Calculated results with some random noise added

According to approximate HSE06, the nearest-neighbour pair of Mg at a site normally held by Si and F occupying one C site in 4H-SiC has a binding energy for F_C(+3) + Mg_Si(-2) → F_C–Mg_Si(+1) of 4.63 eV.
According to approximate HSE06, the C_O-Ca_Hf pair in baddeleyite-type HfO2 has a binding energy (positive if they attract) (C_O(+1) + Ca_Hf(-2) → C_O–Ca_Hf(-1)) of 1.05 eV.
At the approximate HSE06 level, the first-neighbour pair formed by F occupying one O site and Li at a site normally held by Zn in InGaZnO4 (P2/m) (an ordered alloy) shows a binding energy (positive if they attract) (Fermi level at the conduction band's bottom) of 0.47 eV.
According to approximate HSE06, the Ca_La-Sr_La pair in rhombohedral LaAlO3 has a binding energy of the pair in charge state 0 of 0.19 eV.
According to approximate HSE06, an extra H atom between lattice sites immediately neighbouring the Te-on-As substitution in zinc-blende GaAs has a complex binding energy with E_F at the conduction band's bottom of 0.89 eV.
At the approximate HSE06 level, a Ge atom occupying a Zr site paired with substitutional Sc on the Zr sublattice in monoclinic ZrO2 (P21/c) (remark: the host may rearrange around Ge_Zr–Sc_Zr(+1)) shows a stabilization energy of the pair in Ge_Zr(+1) + Sc_Zr(0) → Ge_Zr–Sc_Zr(+1) of 0.08 eV.
At the approximate HSE06 level, the S-on-C substitution and the Si_C substitutional defect side by side in diamond shows a binding energy (positive if they attract) (S_C(-1) + Si_C(0) → S_C–Si_C(-1)) of 0.11 eV.
According to approximate HSE06, substitutional B on the Si sublattice beside B replacing a Si atom in silicon has a neutral complex dissociation energy of -0.32 eV.
At the approximate HSE06 level, substitutional Ag on the Zn site next to one Al atom in place of a host Zn atom in zinc-blende ZnS (F-43m) shows a complex binding energy, Ag_Zn(-1) + Al_Zn(+1) → Ag_Zn–Al_Zn(0) of 0.62 eV.
At the approximate HSE06 level, a nearest-neighbor pair of N substituting for O and C in place of one O atom in HfZrO4 (Pc) (an ordered alloy) (remark: a level of C_O–N_O may be missing) shows a binding energy for C_O(0) + N_O(-1) → C_O–N_O(-1) of 1.1 eV.
At the approximate HSE06 level, the V_S-V_W complex in bulk 2H-WS2 shows a binding energy of the neutral pair of 1.94 eV.
According to approximate HSE06, a V_Al vacancy beside Ga at an Al site in alpha-Al2O3 (remark: Ga_Al–v_Al can rearrange into a lower defect; v_Al can rearrange into a lower defect) has a pair binding energy at total charge -2 of 0.11 eV.
At the approximate HSE06 level, carbon replacing a sulfur atom next to phosphorus in place of one sulfur atom in molybdenite (MoS2) (P63/mmc) shows a binding energy (positive if they attract) (Fermi level at the valence band's top) of 0.43 eV.
At the approximate HSE06 level, the O-on-F substitution next to one F atom in an interstitial position in fluorite CaF2 (remark: O_F–F_i(+2) has rearranged away from the named sites; the host may rearrange around O_F(+2)) shows a charge-conserving binding energy for O_F(+2) + F_i(0) → O_F–F_i(+2) of 1.23 eV.
According to approximate HSE06, the V_O-V_Si complex in hafnon, HfSiO4 (remark: the host may rearrange around v_O–v_Si(-4); v_O–v_Si(-4) may not be converged; v_O–v_Si can rearrange into a lower defect; v_Si(-4) may not be converged; v_Si can rearrange into a lower defect) has a binding energy of the pair in charge state -4 of -0.49 eV.
According to approximate HSE06, a complex of substitutional B on the Ge sublattice and B at a Si site in SiGe, ordered as zinc blende (the real alloy is random) (remark: B_Si(-1) can rearrange into a lower defect) has a binding energy in the neutral charge state of -0.56 eV.